Learned estimates of DFT results for materials that may not exist (not simulated directly).

We ran ML-r²SCAN+U+rVV10 on the monoclinic FeBr$_2$·2H$_2$O (0 1 0) surface (C2/m) (from the bulk band edges) and found that its IP is 5.8 eV.

We ran ML-hybrid DFT (HSE06) on the (100) surface of MgGa2O4 (P4122) (from the bulk band edges) and found that its IP is 8.6 eV.

When the (10-10) surface of CsSnBi (P63mc) (from the bulk band edges) is calculated with ML-DFT (r2SCAN), the IP is 2.5 eV.

When the monoclinic Br3 Cs1 H4 N2 O3 Se6 (1 0 $\bar{4}$) surface (P2$_1$/m) (from the bulk band edges) is calculated with ML-r²SCAN+rVV10, the IP is 5.7 eV.

We ran ML-DFT (r2SCAN) on the (11-20) surface of MgS (P63mc) (from the bulk band edges) and found that its IP is 6.8 eV.

When the orthorhombic Au1 Cd1 Rb1 S2 (0 1 1) surface (Pcca) (from the bulk band edges) is calculated with ML-r²SCAN+rVV10, the IP is 4.6 eV.

We ran ML-DFT (r2SCAN) on the monoclinic Hf1 O4 Zn2 (1 2 0) surface (Pc) (from the bulk band edges) and found that its IP is 6.5 eV.

We ran ML-hybrid DFT (HSE06) on the rhombohedral Ba3 O9 Y4 (12$\bar{3}$2) surface (R32) (from the bulk band edges) and found that its IP is 4.8 eV.

We ran ML-DFT (r2SCAN) on the triclinic Mo1 O5 Zr1 (0 0 1) surface (P$\bar{1}$) (from the bulk band edges) and found that its IP is 8.4 eV.

When the monoclinic Be1 F6 K1 Lu1 (1 0 0) surface (P2$_1$/m) (from the bulk band edges) is calculated with ML-DFT (r2SCAN), the IP is 8.3 eV.

When the orthorhombic H4 N1 Ni1 O4 P1 (0 1 0) surface (Pna2$_1$) (from the bulk band edges) is calculated with ML-DFT (r2SCAN), the IP is 5.6 eV.

When the (001) surface of Nd2IrO5 (I4/m) (from the bulk band edges) is calculated with ML-DFT (r2SCAN) (remark: 4f levels left out), the IP is 4.7 eV.

When the (010) surface of La3VO7 (Pnma) (from the bulk band edges) is calculated with ML-hybrid DFT (HSE06), the IP is 5.2 eV.

We ran ML-hybrid DFT (HSE06) on the (11-20) surface of Pr2O3 (R-3c) (from the bulk band edges) (remark: 4f levels left out) and found that its IP is 5.5 eV.

When the (100) surface of SrZnHf2O6 (C2/c) (from the bulk band edges) is calculated with ML-hybrid DFT (HSE06), the IP is 6.6 eV.

We ran ML-r²SCAN+rVV10 on the (101) surface of La4SiTe6As2 (Pnma) (from the bulk band edges) and found that its IP is 4.7 eV.